Machine-learning estimates, not calculations

estimated r2SCAN+rVV10 run on LaMg₃(110) (Fm3̄m)/Cr₃C(010) (Pnma) interface finished: work per unit area to separate the interface into two free surfaces = 3.13 J/m²